Please note that all values here are machine-learned estimates of the indicated method's results, not actual calculations or measurements. Some random noise has been added.

According to estimated r2SCAN, the best-site segregation energy (interface minus semiconductor interior) for the HfSi (FeB type)/SiGe(001) interface with Ta at an interstitial site (remark: an idealized interface) equals -3.25 eV.
Evaluating the segregation energy per atom (most stable interface position minus a position inside the semiconductor) for S on a host lattice site in the interfacial region of ZrC (rock salt)/Si(110) (remark: an idealized interface) with estimated r2SCAN gives -2.6 eV.
According to estimated r2SCAN, the best-site segregation energy (interface minus semiconductor interior) for a substitutional Bi atom at the plane of contact between TaAl3 (relaxed from COD 4312726) and Si(001) (remark: an idealized interface) equals -0.6 eV.
With the estimated r2SCAN functional, the interface segregation energy (lowest-energy interface site minus semiconductor bulk site) for an interface between TaV2 and Si(110) containing substitutional Zn (remark: an idealized interface) works out to about -1.3 eV.
The table lists the estimated r2SCAN best-site segregation energy (interface minus semiconductor interior) for the Ni interstitial at the interface of Si(111) with an overlayer of YIn (relaxed from COD 1539397) (remark: an idealized interface) as -1.8 eV.
Here the bulk-to-interface segregation energy for an interface between C49-TiSi2 and SiGe(110) containing an interstitial Cu atom (remark: an idealized interface) is given by estimated r2SCAN as about -1.6 eV.
